Machine-learning estimates, not calculations

When a R-3m KYS2(0001)/I-42d CaGeN2(110) junction is calculated with ML-r2SCAN+rVV10, the ideal work of separation is 0.5 J/m².

When Fm-3m YB12(111) on R-3m Bi(0001) is calculated with ML-r2SCAN+rVV10, the ideal work of separation is 1.1 J/m².

When a Pm-3m PrCd(100)/P-3m1 Ag2F(10-10) junction is calculated with ML-r2SCAN+rVV10, the ideal work of separation is 3.2 J/m².

We ran ML-r2SCAN+rVV10 on a R-3m Ti8C5(01-15)/Pm-3m PrB6(111) junction and found that its ideal work of separation is 2.5 J/m².